- PtSe in P42/mmc, Cl_Se, at the chemical potential limit most favorable to the defect: ML-r2SCAN with HSE06 band edges (remark: further charges may be stable) charge-state +1 formation energy (EF at the VB maximum) 0.40 eV
- KLi2Br3 in Cmcm: ML-r2SCAN+rVV10 shifted to the HSE06 gap zero-frequency electronic birefringence Δn(0) 0.0083
- Hg2Te3Mo2PbO15 in P3121: ML-r2SCAN+rVV10 shifted to the HSE06 gap Δn(589 nm) 0.139
- CaIr6Ge3Si in P-6m2: ML-DFT-r2SCAN solar absorptivity of the opaque material 47.1 %
- Hf (10-10) grown on AlN (11-20), coincidence cell 2: ML-r2SCAN+rVV10 shortest interfacial contact distance 2.12 angstrom
- BaSr2Mg2S5 in C2/c: ML-DFT-HSE06 electronic polarizability 31.1 Å³ per formula unit
- Ac2HfN2S2 in I4/mmm: ML-DFT-r2SCAN elastic tensor component C44 50.7 GPa
- Aurivillius-phase PbBi2Ta2O9 in Cmc21: ML-DFT-HSE06 estimated Eg (direct) 3.98 eV
- InGaO3 (0001) grown on ZnTiO3 (0001): ML-r2SCAN+rVV10 interface dipole -0.23 eV
- YInPb in P-62m: ML-DFT-r2SCAN worst-axis resistivity scaling figure of merit ρ0 × λ 43.7 ×10⁻¹⁶ Ω m²
- CsEuMnO3 in Cmcm: ML-r2SCAN+U shifted to the HSE06 gap estimated excess of the optical onset over the energy gap 0.067 eV
- ZnDy2S4 in Fd-3m: ML-r2SCAN + spin-orbit coupling spin-splitting strength α in the conduction band 0.0000 eV Å